Estimates for ideal, clean interfaces

| Compound | Functional | Remark | Result |
|---|---|---|---|
| Y3Ge4(001) [Cmcm] grown on triiron aluminide (100) [Fm-3m] | ML-r²SCAN+rVV10 | - | interface separation energy 2.7 J/m^2 |
| silver(111) [Fm-3m] grown on ferric oxide (0001) [R-3c] | ML-r²SCAN+rVV10 | this method failed a lab check: work of separation | interface separation energy 1.5 J/m^2 |
| indium(101)/rhombohedral trifluoride-structured aluminum fluoride (01−12) interface | ML-r²SCAN+rVV10 | this method failed a lab check: a work of adhesion's change between two substrates | work of interfacial separation per unit area 0.3 J/m^2 |
| CuAu3(100) [Pm-3m] grown on tantalum(V) nitride (001) [Cmcm] | ML-r²SCAN+rVV10 | this method failed a lab check: work of separation | interface separation energy 1.7 J/m^2 |
| Fd-3m LuRh2(111) on F-43m BeSe(110) | ML-r²SCAN+rVV10 | this method failed a lab check: work of separation | interface separation energy 1.6 J/m^2 |
| Pd16S7(110) [I-43m] grown on Cu3Au(110) [Pm-3m] | ML-r²SCAN+rVV10 | - | interface separation energy 3 J/m^2 |
| Fm-3m HfC(100) on P63/mmc MoSe2(0001) | ML-r²SCAN+rVV10 | this method failed a lab check: work of separation | interface separation energy 0.5 J/m^2 |
| TbMg(100) [Pm-3m] grown on thorium(100) [Fm-3m] | ML-r²SCAN+rVV10 | - | interface separation energy 2.1 J/m^2 |
| V3Ge(110) [Pm-3n] grown on NbIr3(111) [Pm-3m] | ML-r²SCAN+rVV10 | - | interface separation energy 5.2 J/m^2 |
| indium antimonide (110) [F-43m] grown on RbHoSe2(10-14) [R-3m] | ML-r²SCAN+rVV10 | - | interface separation energy 0.4 J/m^2 |
| Ti2AlN(0001) [P6_3/mmc] grown on copper(110) [Fm-3m] | ML-r²SCAN+rVV10 | - | interface separation energy 4.3 J/m^2 |
| LaMg2(110) [Fd-3m] grown on cadmium tin arsenide (110) [I-42d] | ML-r²SCAN+rVV10 | this method failed a lab check: work of separation | interface separation energy 2.1 J/m^2 |